Task: estimate the ML-r²SCAN result for the (111) facet of tetragonal Nd2Rh2Ag intermetallic (No. 127).
Answer: ΔE_ads(OOH) at the r²SCAN level 1.86 eV

Task: estimate the ML-r²SCAN result for the (102) facet of tetragonal LiYSi (lithium yttrium silicide) (No. 123).
Answer: ΔE_ads(OOH) at the r²SCAN level 1.37 eV

Task: estimate the ML-RPBE result for the (001) surface of AcIr2In2 (P4/nmm).
Answer: H adsorption energy (RPBE) -0.45 eV

Task: estimate the ML model of the study of adsorption in HSE06+D4 (starting from r2SCAN+rVV10's structures) result for the orthorhombic SrHg2GeI2 (103) surface (No. 22).
Answer: adsorption energy E_ads of CO calculated using HSE06 with the D4 dispersion correction -0.43 eV

Task: estimate the ML-r²SCAN result for the orthorhombic Sc6Ga2H3S4 (110) surface (No. 40).
Answer: adsorption energy E_ads of F at the r2SCAN level -2.54 eV

Q: What does ML-RPBE give for the (100) facet of cubic OsO (osmium oxide) (No. 221)?
A: The ΔE_NH* (RPBE) is -0.12 eV.

Q: What does an ML model of the study of adsorption in HSE06 (starting from r2SCAN's structures) give for the (001) surface of Y4ZrN6 (Cmcm)?
A: The CO adsorption energy (HSE06) is -1.73 eV.

Task: estimate the ML-RPBE result for the orthorhombic Hf4SiC2 (130) surface (No. 63).
Answer: H adsorption energy (RPBE) -1.24 eV

Task: estimate the ML model of the study of adsorption in HSE06+D4 (starting from r2SCAN's structures) result for the tetragonal Nd2SiS (110) surface (No. 141).
Answer: HSE06-D4 Ead of C 2.71 eV

Task: estimate the ML model of the study of adsorption in HSE06 (starting from r2SCAN's structures) result for the orthorhombic Hf3SiC (130) surface (No. 63).
Answer: HSE06 ΔE_ads(H) -1.52 eV

Q: What does ML-RPBE give for the (10-12) surface of BaCoSbH2 (P63/mmc)?
A: The H adsorption energy (RPBE) is -0.22 eV.

Task: estimate the ML model of the study of adsorption in HSE06+D4 (starting from r2SCAN's structures) result for the orthorhombic HgAsS (100) surface (No. 62).
Answer: HSE06-D4 Ead of N 2.27 eV

Q: What does ML-r²SCAN give for the cubic Pd3AsS4 (110) surface (No. 215)?
A: The adsorption energy E_ads of H at the r2SCAN level is -0.40 eV.

Task: estimate the ML model of the study of adsorption in HSE06+D4 (starting from r2SCAN's structures) result for the (0001) facet of hexagonal Er2CoGa3 intermetallic (No. 194).
Answer: HSE06-D4 Ead of H -0.84 eV

Task: estimate the ML-r²SCAN result for the (20-1) facet of monoclinic InTe2 (indium telluride) (No. 12).
Answer: ΔE_ads(CO) at the r²SCAN level -0.14 eV

Q: What does an ML model of the study of adsorption in HSE06 (starting from r2SCAN's structures) give for the (11-20) facet of hexagonal ScZr4As5 (scandium zirconium arsenide) (No. 194)?
A: The HSE06 ΔE_ads(H) is -0.90 eV.

Q: What does ML-RPBE give for the (111) facet of tetragonal Pt8Cu2Ga intermetallic (No. 99)?
A: The H adsorption energy (RPBE) is -0.44 eV.

Task: estimate the ML-RPBE result for the (101) facet of monoclinic Hf2NiP (hafnium nickel phosphide) (No. 11).
Answer: ΔE_CO* (RPBE) -2.25 eV

Task: estimate the ML-r²SCAN result for the (20-25) facet of rhombohedral YBi4 intermetallic (No. 166).
Answer: adsorption energy E_ads of O at the r2SCAN level -0.56 eV

Task: estimate the ML-RPBE result for the (031) facet of orthorhombic Sr3GaAs2 (strontium gallium arsenide) (No. 62).
Answer: C adsorption energy (RPBE) 3.31 eV

Task: estimate the ML model of the study of adsorption in HSE06 (starting from r2SCAN's structures) result for the orthorhombic dinickel boride (100) surface (No. 64).
Answer: HSE06 ΔE_ads(H) -0.72 eV

Task: estimate the ML-RPBE result for the (112) facet of orthorhombic Fe3Pt4Ga intermetallic (No. 47).
Answer: ΔE_CO* (RPBE) -1.12 eV

Task: estimate the ML-RPBE result for the (100) facet of orthorhombic La2Sc3Ni5 intermetallic (No. 59).
Answer: N adsorption energy (RPBE) -1.64 eV

Q: What does ML-RPBE give for the (0001) surface of Mo2Zn17 (R-3m)?
A: The S adsorption energy (RPBE) is -1.47 eV.

Task: estimate the ML model of the study of adsorption in HSE06 (starting from r2SCAN's structures) result for the (100) facet of orthorhombic Tb3V2BiF2 (terbium vanadium bismuth fluoride) (No. 44).
Answer: HSE06 ΔE_ads(H) -0.90 eV

Task: estimate the ML-r²SCAN result for the zinc blende lutetium(III) nitride (110) surface.
Answer: adsorption energy E_ads of O at the r2SCAN level -0.44 eV

Q: What does ML-RPBE give for the monoclinic Ti2SbSe6 (20-1) surface (No. 12)?
A: The H adsorption energy (RPBE) is 0.33 eV.

Q: What does ML-RPBE give for the hexagonal LiSc2Fe2HO6 (0001) surface (No. 187)?
A: The N adsorption energy (RPBE) is 2.34 eV.

Q: What does an ML model of the study of adsorption in HSE06+D4 (starting from r2SCAN's structures) give for the (11-20) facet of trigonal Ni2Ta9Se6 (nickel tantalum selenide) (No. 165)?
A: The HSE06-D4 Ead of H is -0.97 eV.

Task: estimate the ML-r²SCAN result for the (132) facet of orthorhombic Sc3ZrBi4 intermetallic (No. 65).
Answer: adsorption energy E_ads of H at the r2SCAN level 0.17 eV

Task: estimate the ML-BEEF-vdW, on RPBE's structures result for the (102) surface of Pd9InSn2 (P4/mmm).
Answer: ΔE_CO* (BEEF-vdW) -1.57 eV

Q: What does ML-r²SCAN give for the (10-1) facet of monoclinic Cu6AlO8 (copper aluminum oxide) (No. 10)?
A: The adsorption energy E_ads of H at the r2SCAN level is -1.71 eV.